La₃As₄Pd₄ in Immm, orthorhombic / ML-r²SCAN / interband imaginary permittivity ε″ at 1 eV: 20
Y10CoCS7 in C2/m / ML-r²SCAN / interband imaginary permittivity ε″ at 1 eV: 23
InZn₄Dy in F4̄3m, cubic / ML-r²SCAN / interband imaginary permittivity ε″ at 1 eV: 79
SnGePtAu in Cmcm / ML-r²SCAN / interband imaginary permittivity ε″ at 1 eV: 46
Ga₃Ti₁₂Sb₂AsN₆ in P3m1, trigonal / ML-r²SCAN / interband imaginary permittivity ε″ at 1 eV: 41
Ga₄AsPdPtAu₆ in P3m1, trigonal / ML-r²SCAN / interband imaginary permittivity ε″ at 1 eV: 44
Co₂AuY₃ in P4/mmm, tetragonal / ML-r²SCAN / interband imaginary permittivity ε″ at 1 eV: 20
Nb₂ZrP in Cmcm, orthorhombic / ML-r²SCAN / interband imaginary permittivity ε″ at 1 eV: 34
CRu₆Ge₄ in P6̄m2, hexagonal / ML-r²SCAN / interband imaginary permittivity ε″ at 1 eV: 35
In₃Zn₇ in Immm, orthorhombic / ML-r²SCAN / interband imaginary permittivity ε″ at 1 eV: 58
Pt₄Y₃Nb₂ in C2/m, monoclinic / ML-r²SCAN / interband imaginary permittivity ε″ at 1 eV: 36
Fe₅NiAs₄Pd₇ in P4̄m2, tetragonal / ML-r²SCAN / interband imaginary permittivity ε″ at 1 eV: 32